Approximate values from a learned model for possibly hypothetical materials (not calculations).

ML-r2SCAN+rVV10 predicts that FrCs7Br2Cl6 (No. 147) has a c-axis hole mass m_h,c of 8 m0.

ML-r2SCAN+U+rVV10 gives SrCa3Mn5Tl3Cl21 (No. 5) a c-axis hole mass m_h,c of 10 m0.

ML-r2SCAN+rVV10 gives K3OF (No. 62) a c-axis hole mass m_h,c of 9 m0.

ML-r²SCAN gives SrYCuS3 (Pnma) a c-axis hole mass m_h,c of 2.7 m0.

ML-r²SCAN gives KSrAcF6 (No. 174) a c-axis hole mass m_h,c of 8 m0.

ML-r²SCAN predicts that Ba12Si2Ge3O22 (No. 13) has a c-axis hole mass m_h,c of 7 m0.

ML-r²SCAN predicts that YMgNpO6 (No. 163) has a c-axis hole mass m_h,c of 2.4 m0.

ML-r²SCAN gives KBiF4 (No. 140) a c-axis hole mass m_h,c of 4 m0.

ML-r²SCAN gives NaMgAlF6 (No. 150) a c-axis hole mass m_h,c of 26 m0.

ML-r²SCAN predicts that Al6(BO3)5F3 (No. 176) has a c-axis hole mass m_h,c of 5 m0.

ML-r2SCAN+rVV10 predicts that Ba2CdInS4Cl (P-1) has a c-axis hole mass m_h,c of 2.2 m0.

ML-r2SCAN+rVV10 gives Ra2Ag2AsP (No. 187) a c-axis hole mass m_h,c of 1.2 m0.

ML-r2SCAN+rVV10 predicts that CsNiSbS4 (P21) has a c-axis hole mass m_h,c of 8 m0.

ML-r²SCAN gives MgBe2Te3 (C2) a c-axis hole mass m_h,c of 0.6 m0.

ML-r²SCAN predicts that Ca2ZnF6 (No. 14) has a c-axis hole mass m_h,c of 11 m0.

ML-r²SCAN predicts that LiYSbH (No. 156) has a c-axis hole mass m_h,c of 0.7 m0.

ML-r²SCAN gives CuAlTeSe (I212121) a c-axis hole mass m_h,c of 0.8 m0.

ML-r2SCAN+rVV10 predicts that Hg3SnS2F6 (No. 164) has a c-axis hole mass m_h,c of 4 m0.

ML-r2SCAN+rVV10 predicts that Rb2HgTe2 (No. 139) has a c-axis hole mass m_h,c of 1.3 m0.

ML-r2SCAN+rVV10 predicts that K3MgBr5 (No. 140) has a c-axis hole mass m_h,c of 4 m0.

ML-r²SCAN predicts that CdGa4O7 (C2/c) has a c-axis hole mass m_h,c of 2.0 m0.

ML-r2SCAN+U predicts that CaMn2SnO6 (No. 146) has a c-axis hole mass m_h,c of 1.2 m0.

ML-r²SCAN gives Rb2LiNp3O12 (No. 166) a c-axis hole mass m_h,c of 5 m0.

ML-r2SCAN+U predicts that MnNbF5 (No. 71) has a c-axis hole mass m_h,c of 6 m0.

ML-r²SCAN gives Cs4Re2O9 (No. 85) a c-axis hole mass m_h,c of 28 m0.

ML-r2SCAN+U predicts that CaYNiTaO6 (No. 4) has a c-axis hole mass m_h,c of 7 m0.

ML-r2SCAN+rVV10 gives Ta3SIBr6 (No. 156) a c-axis hole mass m_h,c of 7 m0.

ML-r²SCAN predicts that AgYW2O8 (I-4) has a c-axis hole mass m_h,c of 15 m0.

ML-r²SCAN gives Ca2SnO4 (P4122) a c-axis hole mass m_h,c of 7 m0.

ML-r2SCAN+U+rVV10 gives HFeI4 (No. 82) a c-axis hole mass m_h,c of 2.7 m0.

ML-r²SCAN predicts that Na2Cr2SiS6 (No. 12) has a c-axis hole mass m_h,c of 8 m0.

ML-r²SCAN gives Li6RbTaO6 (No. 166) a c-axis hole mass m_h,c of 4 m0.